# Output of a DFT surrogate for real and hypothetical materials (not simulated directly)

With ML-r²SCAN with HSE06's shift, we obtain for a-Se0.73S0.27 (remark: a learned potential made the glass; this method failed a lab check) an estimated Tauc-plot optical bandgap of 1.66 eV.
Calculations on a-As0.51Se0.25Ge0.24 with ML-r²SCAN with HSE06's shift (remark: a learned potential made the glass; this method failed a lab check) yield an estimated Tauc-plot optical bandgap of 0.89 eV.
With ML-r²SCAN with HSE06's shift, we obtain for a-Ba0.63Sc0.29Bi0.08O1.19 (remark: a learned potential made the glass; this method failed a lab check) an estimated Tauc-plot optical bandgap of 3.67 eV.
With ML-r²SCAN with HSE06's shift, we obtain for amorphous hafnium yttrium oxynitride (Y/(Hf+Y) = 0.27, N/(N+O) = 0.31) (remark: a learned potential made the glass; this method failed a lab check) an estimated Tauc-plot optical bandgap of 3.61 eV.
With ML-r²SCAN with HSE06's shift, we obtain for a-Hf0.72Al0.2Ti0.08O1.9 (remark: a learned potential made the glass; this method failed a lab check) an estimated Tauc-plot optical bandgap of 4.41 eV.
With ML-r²SCAN with HSE06's shift, we obtain for a-Se0.46Te0.31Cr0.13Sn0.1 (remark: a learned potential made the glass; this method failed a lab check) an estimated Tauc-plot optical bandgap of 0.89 eV.
Calculations on a-Te0.64Se0.19Hf0.17 with ML-r²SCAN with HSE06's shift (remark: a learned potential made the glass; this method failed a lab check) yield an estimated Tauc-plot optical bandgap of 0.89 eV.
With ML-r²SCAN with HSE06's shift, we obtain for a-Hf0.57Ta0.28Y0.15O2.06 (remark: a learned potential made the glass; this method failed a lab check) an estimated Tauc-plot optical bandgap of 4.98 eV.
With ML-r²SCAN with HSE06's shift, we obtain for a-Ge0.33Si0.28Se0.25Te0.14 (remark: a learned potential made the glass; this method failed a lab check) an estimated Tauc-plot optical bandgap of 0.86 eV.
Calculations on a-Al0.39Nb0.25In0.22Hf0.14O1.82 with ML-r²SCAN with HSE06's shift (remark: a learned potential made the glass; this method failed a lab check) yield an estimated Tauc-plot optical bandgap of 4.34 eV.
With ML-r²SCAN with HSE06's shift, we obtain for a-Se0.5Si0.27Te0.23 (remark: a learned potential made the glass; this method failed a lab check) an estimated Tauc-plot optical bandgap of 1.59 eV.
With ML-r²SCAN with HSE06's shift, we obtain for amorphous Ti87Nb13 oxide (remark: a learned potential made the glass; this method failed a lab check) an estimated Tauc-plot optical bandgap of 4.00 eV.